Learned estimates of DFT results for known or invented materials:

When K<sub>2</sub>RbNpGeS<sub>5</sub> (C2/c, #15) is calculated with ML-r2SCAN+rVV10, the electron effective mass is 4 m_e.
We ran ML-r2SCAN meta-GGA on KAsO<sub>2</sub> (Pbcm, #57) and found that its electron effective mass is 1.7 m_e.
We ran ML-r2SCAN+rVV10 on O13H16Se5 (P21) and found that its electron effective mass is 3 m_e.
We ran ML-r2SCAN+rVV10 on AgIBr<sub>4</sub> (C2/c, #15) and found that its electron effective mass is 1.4 m_e.